{"compound": "monoclinic Sr3Ir2Ga4", "space_group": "C2/m", "method": "ML-r2SCAN", "interband ε2 (0.75 eV)": 36.4}
{"compound": "hexagonal La2Zn3Ga6", "space_group": "P-62m", "method": "ML-r2SCAN", "interband ε2 (0.75 eV)": 29.7}
{"compound": "tetragonal Zr3Hg4", "space_group": "I4/mmm", "method": "ML-r2SCAN", "interband ε2 (0.75 eV)": 32.9}
{"compound": "orthorhombic Sc3Pd2Si3", "space_group": "Cmcm", "method": "ML-r2SCAN", "interband ε2 (0.75 eV)": 34.7}